Machine-learning estimates, not calculations

ML-predicted HSE06 hybrid DFT predicts that a vacancy of O next to interstitial Cr in monoclinic HfO2 (space group P21/c) (remark: shallow levels aren't counted) has a (5+/4+) transition level above the valence band of 1.54 eV. ML-predicted HSE06 hybrid DFT gives S on O's site next to a vacancy of Zr in monoclinic ZrO2 (space group P21/c) (remark: shallow levels aren't counted) a (2−/4−) transition level above the valence band of 3.21 eV. estimated HSE06 hybrid DFT predicts that the Ga(Al)-Ta(Al) complex in α-aluminium oxide (remark: shallow levels aren't counted) has a (2−/3−) triple acceptor level above the valence band of 7.92 eV. estimated HSE06 hybrid DFT gives Sn on B's site next to Sr on B's site in BN (space group F-43m) (remark: shallow levels aren't counted) a (+/0) donor level above the valence band of 1.42 eV. estimated HSE06 hybrid DFT gives Ba on Hf's site next to interstitial O in HfZrO4 (space group Pc) (an ordered alloy) (remark: shallow levels aren't counted) a (2+/0) transition level above the valence band of 0.92 eV. surrogate HSE06 hybrid DFT gives interstitial Cr next to interstitial Fe in diamond cubic Si (space group Fd-3m) (remark: shallow levels aren't counted) a (2+/+) double donor level above the valence band of 0.43 eV. ML-HSE06 hybrid DFT gives an O monovacancy paired with vanadium at an interstitial site in low quartz (silicon(IV) oxide) (remark: shallow levels aren't counted) a (+/0) donor level above the valence band of 5.23 eV. estimated HSE06 hybrid DFT predicts that Be on C's site next to interstitial Cu in C (space group Fd-3m) (remark: shallow levels aren't counted) has a (+/0) donor level above the valence band of 0.56 eV. ML-estimated HSE06 hybrid DFT gives the La(Ga)-O(i) complex in monoclinic gallia (remark: shallow levels aren't counted) a (2+/+) double donor level above the valence band of 0.62 eV. ML-predicted HSE06 hybrid DFT gives the Mo(C)-P(C) complex in 4H-carborundum (remark: shallow levels aren't counted) a (+/0) donor level above the valence band of 2.78 eV. ML-HSE06 hybrid DFT gives the Te(N)-Al(i) complex in wurtzite aluminium nitride (space group P6_3mc, No. 186) (remark: shallow levels aren't counted) a (+/0) donor level above the valence band of 4.48 eV. surrogate HSE06 hybrid DFT predicts that the Ti(Ga)-Mn(i) complex in zinc-blende gallium monoarsenide (space group F-43m, No. 216) (remark: shallow levels aren't counted) has a (+/0) donor level above the valence band of 0.77 eV. surrogate HSE06 hybrid DFT predicts that Mo on In's site next to Se on O's site in bixbyite In2O3 (space group Ia-3) (remark: shallow levels aren't counted) has a (2+/+) double donor level above the valence band of 2.13 eV. surrogate HSE06 hybrid DFT gives the Na(Si)-Li(i) complex in β-trisilicon tetranitride (remark: shallow levels aren't counted) an acceptor ionization energy (0/−) of 1.43 eV. ML-estimated HSE06 hybrid DFT predicts that As on S's site next to In on Mo's site in 2H-MoS2 (space group P63/mmc) (remark: shallow levels aren't counted) has a (−/2−) double acceptor level above the valence band of 0.73 eV. estimated HSE06 hybrid DFT predicts that the Ag(In)-C(In) complex in cubic indium monophosphide (space group F-43m, No. 216) (remark: shallow levels aren't counted) has an acceptor ionization energy (0/−) of 0.39 eV. ML-predicted HSE06 hybrid DFT predicts that the Ag(Ga)-O(N) complex in wurtzite gallium mononitride (remark: shallow levels aren't counted) has a (+/0) donor level above the valence band of 0.33 eV.